Estimated by a model fitted to DFT

formula  theory  work of separation [J/m²]
Pna21 BiInO3(100) on R-3m Ba3As2O8(01-12)  ML-estimated r²SCAN+rVV10  0.78
Fm-3m HfB12(110) on Pm-3m TmMg(110)  ML-estimated r²SCAN+rVV10  4.29